ML estimates for materials that may not exist:

We ran ML-r2SCAN on Sr2PtSn3 [Fmmm] and found that its reflectance at 450 nm is 43.7 %. When Ca4F2N [I4/mmm] is calculated with ML-r²SCAN+rVV10, the reflectance at 450 nm is 13.1 %. We ran ML-r2SCAN on CaRu2CP [Cmcm] and found that its reflectance at 450 nm is 46.1 %. When TaPtAs [I4mm] is calculated with ML-r2SCAN, the reflectance at 450 nm is 48.3 %. We ran ML-r2SCAN on TaNiAg2Te4 [R3] and found that its reflectance at 450 nm is 35.8 %. When Ni4Pt2Zn3 [P-6m2] is calculated with ML-r2SCAN, the reflectance at 450 nm is 54.5 %. When Ge6NiIn2 [P-62m] is calculated with ML-r2SCAN, the reflectance at 450 nm is 70.9 %. We ran ML-r2SCAN on Cu6ZrGeSe8 [F-43m] and found that its reflectance at 450 nm is 26.9 %. We ran ML-r2SCAN on Mg4TiRh5 [P4/mmm] and found that its reflectance at 450 nm is 50.0 %. We ran ML-r2SCAN on Y2Mn4Zn3C3 [C2/c] and found that its reflectance at 450 nm is 46.0 %. We ran ML-r2SCAN on SrLa3Ti3Ni9Ge [Cm] and found that its reflectance at 450 nm is 53.1 %. We ran ML-r2SCAN on Ca2Au6Sn [P-3m1] and found that its reflectance at 450 nm is 65.4 %. When Hf2Zr3Ga3Ir5 [P4/mbm] is calculated with ML-r2SCAN, the reflectance at 450 nm is 50.4 %. We ran ML-r2SCAN on PtTiIrPd [F-43m] and found that its reflectance at 450 nm is 62.2 %. We ran ML-r2SCAN on HfIr6Cu5 [Cmmm] and found that its reflectance at 450 nm is 57.1 %. We ran ML-r2SCAN on TbMn9Si4 [I4/mcm] and found that its reflectance at 450 nm is 48.0 %. We ran ML-r2SCAN on Ca2In3 [Fm-3c] and found that its reflectance at 450 nm is 58.2 %. When IrRuS2 [P2_1/m] is calculated with ML-r²SCAN+rVV10, the reflectance at 450 nm is 45.0 %. We ran ML-r2SCAN on Sc2Ru3Ga2 [C2/m] and found that its reflectance at 450 nm is 50.1 %. We ran ML-r2SCAN on ordered LaGe1.5Si0.5 [P-6m2] and found that its reflectance at 450 nm is 51.5 %. We ran ML-r2SCAN on CoGaSn2S [P4/mmm] and found that its reflectance at 450 nm is 56.4 %. We ran ML-r2SCAN on La2Y3Ga3Cu4Si5 [P-62m] and found that its reflectance at 450 nm is 49.5 %. When ordered CaZr2Si0.5Ge1.5Os2 [C2/c] is calculated with ML-r2SCAN, the reflectance at 450 nm is 46.0 %. When SrPt6Ag6 [Immm] is calculated with ML-r2SCAN, the reflectance at 450 nm is 50.9 %. We ran ML-r2SCAN on TiRu3Ge2 [P-3m1] and found that its reflectance at 450 nm is 53.9 %. When Ag2MnGe [Fm-3m] is calculated with ML-r2SCAN, the reflectance at 450 nm is 57.3 %. When MgScPt6 [I4/mmm] is calculated with ML-r2SCAN, the reflectance at 450 nm is 60.2 %. When La3Ag3SbS8 [Pmm2] is calculated with ML-r2SCAN, the reflectance at 450 nm is 28.3 %. When ScAu4Al3 [I4/mmm] is calculated with ML-r2SCAN, the reflectance at 450 nm is 63.6 %. We ran ML-r2SCAN on MnIrCo2 [I4/mmm] and found that its reflectance at 450 nm is 61.3 %. We ran ML-r2SCAN on ZrSb4Ag [F-43m] and found that its reflectance at 450 nm is 58.7 %. We ran ML-r2SCAN on MnZn8In3Cu6Au3 [P3m1] and found that its reflectance at 450 nm is 67.2 %.